Estimated by a model fitted to DFT

[estimated HSE06] wurtzite BeO (P63mc), nearest-neighbor pair of substitutional F on the O sublattice and C substituting for Be (remark: shallow levels aren't counted): -2/-3 level relative to the VBM = 7.55 eV
[ML-predicted HSE06] α-quartz SiO2, P_Si substitution beside substitutional Li on the Si sublattice: binding energy of the -1 complex = 2.68 eV
[ML-HSE06] 4H-SiC, diffusing Cr interstitials with charge +3: energy barrier for diffusion (excluding formation) = 3.03 eV
[surrogate HSE06] rock-salt MgO, interstitial Cl atom [+1]: migration barrier = 2.11 eV
[ML-estimated HSE06] monoclinic HfO2, complex of a niobium atom occupying a hafnium site and tungsten substituting for hafnium: charge-conserving binding energy for Nb_Hf(+1) + W_Hf(0) → Nb_Hf–W_Hf(+1) = 0.05 eV
[ML-estimated HSE06] Si-I, Sb_Si substitutional defect directly beside a single Zn atom replacing Si (remark: shallow levels aren't counted): energy of the 0/-1 transition above the valence band top = 0.29 eV
[ML-estimated HSE06] orthorhombic Si2N2O, single O vacancy adjacent to the Hf_Si substitutional defect: binding energy (positive if they attract) (Hf_Si(0) + v_O(-1) → Hf_Si–v_O(-1)) = 1.57 eV
[ML-predicted HSE06] bixbyite In2O3 (Ia-3), Fe on In's site next to Mg on In's site: binding energy of the complex formed via Fe_In(0) + Mg_In(0) → Fe_In–Mg_In(0) = 0.44 eV
[ML-predicted HSE06] wurtzite GaN, F_N-Y_Ga pair: binding energy, neutral complex from neutral partners = 0.8 eV
[ML-predicted HSE06] m-ZrO2, substitutional C on the O site with an extra Cr atom between lattice sites as its nearest neighbour (remark: shallow levels aren't counted): +6/+4 ionization level above the VBM = 2.22 eV
[estimated HSE06] cuprite Cu2O, Te_O-Cl_i complex: neutral complex dissociation energy = 0.45 eV
[surrogate HSE06] β-Ga2O3 (C2/m), complex of a Zn atom occupying a Ga site and a Ni interstitial (remark: shallow levels aren't counted): energy of the 0/-1 transition above the valence band top = 3.71 eV
[estimated HSE06] zinc-blende ZnSe, Cd substituting for Zn adjacent to a single Cr interstitial: reaction energy gain for Cd_Zn(0) + Cr_i(0) → Cd_Zn–Cr_i(0) = 0.15 eV
[ML-predicted HSE06] SiGe, ordered as zinc blende (the real alloy is random), Bi in place of one Si atom next to an extra, interstitial Cr atom (remark: shallow levels aren't counted): 0/-1 transition level relative to the CBM (downward) = 0.15 eV
[ML-estimated HSE06] bulk 2H-WSe2, nearest-neighbour pair of one Ca atom in place of a host W atom and Al on the W sublattice: defect-pair binding energy for Al_W(0) + Ca_W(0) → Al_W–Ca_W(0) = 1.31 eV
[ML-estimated HSE06] GaSb, B_Ga–V_Ga complex with charge +1, zinc-blende: rate-limiting migration barrier = 2.13 eV
[ML-predicted HSE06] α-Al2O3 (R-3c), C_i-O_i complex (remark: shallow levels aren't counted): transition level for 0/-1 relative to the VBM = 4.56 eV
[ML-HSE06] AlN, -1 state of I atom at an interstitial site, wurtzite: activation energy for migration = 1.3 eV
[estimated HSE06] hexagonal La2O3 (P-3m1), Te_O-Fe_i complex: complex binding energy for total charge +3 = 0.63 eV
[surrogate r2SCAN] bulk 2H-MoS2, Sc(i) carrying total charge +3: long-range migration barrier = 1.31 eV
[ML-predicted HSE06] HfZrO4 (Pc), Y_Hf-O_i pair, an ordered alloy (remark: shallow levels aren't counted): ε(+2/+1) referenced to the valence band edge = 0.57 eV
[ML-predicted HSE06] InGaZnO4 (P2/m), Li on Ga's site next to Na on Zn's site, an ordered alloy: charge-conserving binding energy for Li_Ga(0) + Na_Zn(0) → Li_Ga–Na_Zn(0) = 1 eV
[estimated r2SCAN] ZnTe, diffusing Zr interstitials, q = +1, zinc-blende: diffusion barrier = 1.61 eV
[estimated HSE06] germanium, Pd occupying one Ge site with substitutional In on the Ge site as its nearest neighbour: binding energy when E_F lies at the valence band's top = 0.7 eV